Rough figures, taken from calculations and perturbed at random.

For the conduction band discontinuity ΔEc (positive if higher in Hf0.6La0.4O1.54N0.17) of an amorphous Hf0.6La0.4O1.54N0.17/GaAs stack (remark: a learned potential made the glass; this method failed its lab check), approximate r2SCAN with hybrid band edges yields 1.5 eV.
Within the approximate HSE approximation, the ΔE_seg (bulk Ge → interface) for the GaAs/Ge(110) heterojunction with Be replacing an interfacial Ge atom (at a coverage of 1.46 × 10¹⁴ atoms cm⁻²) takes the value about -0.09 eV.
The approximate HSE number for the relative solute energy in bulk GaAs (solute in bulk Ge taken as zero) of the GaAs/Ge(001) interface containing Cu interstitials (at a coverage of 1.55 × 10¹⁴ atoms cm⁻²) (remark: another sort of site lies lower) is about 0.04 eV.
Method: approximate r²SCAN; property: ΔE relative to the closest pair (lowest found, q = +1, d = 4.71 Å); structure: Bi on Ge's site next to Sn on Ge's site in diamond-cubic Ge (Fd-3m); value: about -0.08 eV.
Going by approximate HSE, the ΔE_seg (bulk Si → interface) for antimony substituted for germanium or silicon at the interface of Si0.5Ge0.5 grown on Si(111) (at a coverage of 1.95 × 10¹⁴ atoms cm⁻²) (remark: the alloy is an ordered stand-in) should be about -0.04 eV.
